Q: What does ML-r²SCAN+rVV10 give for Cu(110) with a TiGe₂(010) overlayer, lattice match 3 (remark: this method failed a lab check)?
A: The ideal work of separation is 2.71 J m-2.

Task: estimate the ML-r²SCAN+rVV10 result for amorphous Si66B34 oxynitride with 15% N (remark: a learned potential made the glass).
Answer: material density 2.17 g/cm³

Task: estimate the ML-r2SCAN result for Y2O2Se (I4/mmm) (remark: without LO-TO splitting).
Answer: highest Γ-point phonon frequency 532 cm⁻¹

Task: estimate the ML model of a learned potential result for a-Si₂₁Sb₁₇Te₃₁Se₃₁.
Answer: mass density ρm 4.35 g/cm³